Machine-learning estimates, not calculations

TaIrTe4(001)/RuAl(111) interface by ML-estimated r2SCAN+rVV10 => W_sep 1.9 J m-2
Fe(100)/BaNbO3(100) interface by ML-estimated r2SCAN+rVV10 => W_sep 3.8 J m-2
Mg4Nb2O9(0001)/GeSb2Te4(0001) interface by ML-estimated r2SCAN+rVV10 => W_sep 0.5 J m-2
HoHg(110)/HfIr3(100) interface by ML-estimated r2SCAN+rVV10 => W_sep 4 J m-2
ThTe(100)/InGaSb2(001) [zincblende (100)] interface by ML-estimated r2SCAN+rVV10 (remark: this method failed a lab check: work of separation) => W_sep 2.5 J m-2
Ti4O5(101)/AgScSe2(0001) interface by ML-estimated r2SCAN+rVV10 (remark: this method failed a lab check: work of separation) => W_sep 1.8 J m-2
RbLuO2(0001)/CdBr2(0001) [4H polytype] interface by ML-estimated r2SCAN+rVV10 => W_sep 0.3 J m-2
Hf5Si3(10-10)/MgSc2S4(110) interface by ML-estimated r2SCAN+rVV10 (remark: this method failed a lab check: work of separation) => W_sep 2.2 J m-2
Bi(01-12)/Ta3AlC2(0001) interface by ML-estimated r2SCAN+rVV10 => W_sep 2.9 J m-2
SiGe(110)/CuInO2(11-20) interface by ML-estimated r2SCAN+rVV10 => W_sep 2.1 J m-2
Ti2O3(11-20)/hexagonal CdSe(10-10) interface by ML-estimated r2SCAN+rVV10 (remark: this method failed a lab check: work of separation) => W_sep 0.6 J m-2
WN(0001)/monoclinic BiVO4(110) interface by ML-estimated r2SCAN+rVV10 (remark: this method failed a lab check: work of separation) => W_sep 2.3 J m-2